Compound & Symmetry & Functional & Result \\
\hline
RbPb$_{2}$NpCl$_{8}$ & P2/m & ML-r2SCAN+rVV10 & valence-band separation E$_{v1}$ − E$_{v2}$ within the VBM spin channel 0.102 eV \\
Mn$_{3}$Ru$_{4}$Ag & Pmmm & ML-r2SCAN & universal anisotropy 1.11 \\